# Machine-learning estimates for real and hypothetical materials

When Sr23HgSi8O40 (P4) is calculated with ML-r2SCAN, the electron effective mass mn* (density of states) is 1.0 m_e.
We ran ML-r2SCAN+rVV10 on Cs2NpTe3 (P21/c) and found that its electron effective mass mn* (density of states) is 8 m_e.
We ran ML-r2SCAN+U on tetragonal NiCoMoO4 (P4122) and found that its electron effective mass mn* (density of states) is 4 m_e.
We ran ML-r2SCAN+rVV10 on C12H25InO5 (P1) and found that its electron effective mass mn* (density of states) is 3 m_e.
When hexagonal Ba3Nd2F12 (P-6) is calculated with ML-r2SCAN, the electron effective mass mn* (density of states) is 4 m_e.
We ran ML-r2SCAN+U on cubic Sr2NbIrS6 (Fm-3m) and found that its electron effective mass mn* (density of states) is 1.2 m_e.
When orthorhombic CsYZnSe3 (Cmcm) is calculated with ML-r2SCAN+rVV10, the electron effective mass mn* (density of states) is 1.0 m_e.
When rhombohedral Rb2K2TiSiF12 (R-3m) is calculated with ML-r2SCAN, the electron effective mass mn* (density of states) is 36 m_e.
We ran ML-r2SCAN+rVV10 on monoclinic UH5C8NO8 (C2/c) and found that its electron effective mass mn* (density of states) is 26 m_e.
When monoclinic K3RbTl4Pb4O12 (P2/c) is calculated with ML-r2SCAN, the electron effective mass mn* (density of states) is 0.6 m_e.
We ran ML-r2SCAN+U on triclinic SrCa7Mn6Ga2O23 (P1) and found that its electron effective mass mn* (density of states) is 1.0 m_e.
When MoCuAsS (R3m) is calculated with ML-r2SCAN+rVV10, the electron effective mass mn* (density of states) is 1.6 m_e.
We ran ML-r2SCAN on Sr2GaRuO6 (Imm2) and found that its electron effective mass mn* (density of states) is 3 m_e.
We ran ML-r2SCAN on trigonal Ba2Si3O8 (P31c) and found that its electron effective mass mn* (density of states) is 0.5 m_e.
When tetragonal Fr2AgSbCl6 (I41/acd) is calculated with ML-r2SCAN+rVV10, the electron effective mass mn* (density of states) is 0.9 m_e.
We ran ML-r2SCAN+rVV10 on monoclinic H32S13N2O13 (P21/m) and found that its electron effective mass mn* (density of states) is 5 m_e.
We ran ML-r2SCAN+U on rhombohedral CsUBr6 (R-3m) and found that its electron effective mass mn* (density of states) is 9 m_e.
When rhombohedral PaSnCl6 (R-3) is calculated with ML-r2SCAN+rVV10, the electron effective mass mn* (density of states) is 6 m_e.
We ran ML-r2SCAN+rVV10 on Ra4Hg3Se3S14 (P-1) and found that its electron effective mass mn* (density of states) is 2.2 m_e.
When triclinic C34H30N2MgO12 (P-1) is calculated with ML-r2SCAN+rVV10, the electron effective mass mn* (density of states) is 9 m_e.
When orthorhombic PbCu2(SeO3)2Ag2 (Cmcm) is calculated with ML-r2SCAN, the electron effective mass mn* (density of states) is 2.4 m_e.
We ran ML-r2SCAN+rVV10 on triclinic K2NaGd2InBr12 (P-1) and found that its electron effective mass mn* (density of states) is 9 m_e.
When rhombohedral RbBe2GaF8 (R-3m) is calculated with ML-r2SCAN, the electron effective mass mn* (density of states) is 0.7 m_e.
We ran ML-r2SCAN on triclinic Ba2V2O5(SeO3)2 (P-1) and found that its electron effective mass mn* (density of states) is 13 m_e.
We ran ML-r2SCAN+rVV10 on monoclinic C2H4B8O2Rb2 (P21/c) and found that its electron effective mass mn* (density of states) is 2.1 m_e.
We ran ML-r2SCAN+U on monoclinic Pb8MnCo2F24 (P21/c) and found that its electron effective mass mn* (density of states) is 14 m_e.
We ran ML-r2SCAN+rVV10 on monoclinic PtScF6 (C2/m) and found that its electron effective mass mn* (density of states) is 6 m_e.
When K3YSb2Te6 (C2/m) is calculated with ML-r2SCAN+rVV10, the electron effective mass mn* (density of states) is 0.9 m_e.
When orthorhombic Zn2CoV2O8 (Cmce) is calculated with ML-r2SCAN+U, the electron effective mass mn* (density of states) is 5 m_e.
When trigonal ZnSbCl7 (P31m) is calculated with ML-r2SCAN+rVV10, the electron effective mass mn* (density of states) is 0.9 m_e.
We ran ML-r2SCAN+rVV10 on monoclinic Pb2MgF6 (C2/m) and found that its electron effective mass mn* (density of states) is 1.0 m_e.
When NaPb2GdCl8 (C2/c) is calculated with ML-r2SCAN+rVV10, the electron effective mass mn* (density of states) is 16 m_e.